{"formula": "MgAl4Te7", "sg": "No. 31", "xc": "ML-r2SCAN shifted to the HSE06 gap", "static refractive index n(0)": 2.56}
{"formula": "Fe2Te3", "sg": "No. 9", "xc": "ML-r2SCAN+rVV10", "Poisson ratio (ν)": 0.264}
{"formula": "MgZnB2O5", "sg": "No. 5", "xc": "ML-r2SCAN", "highest polar longitudinal optical phonon frequency [1/cm]": 1429}
{"formula": "InPdTe4", "sg": "No. 10", "xc": "ML-r2SCAN+rVV10", "characteristic Debye temperature Θ [K]": 173}
{"formula": "Ca16Mg2Al2NiPt2Rh", "sg": "No. 160", "xc": "ML-r2SCAN", "imaginary relative permittivity (2nk) at 633 nm": 9.8}
{"formula": "Ac3Ga5HfS14", "sg": "P321", "xc": "ML-r2SCAN", "Eg (r2SCAN, no SOC) [eV]": 2.56}
{"formula": "Sb2Rh5Ge4", "sg": "No. 69", "xc": "ML-r2SCAN", "C_abs/V of a small sphere in water (400–700 nm) [μm²/μm³]": 13.7}
{"formula": "Ni4Au5Ge", "sg": "No. 164", "xc": "ML-r2SCAN", "E_coh [eV per atom]": 3.92}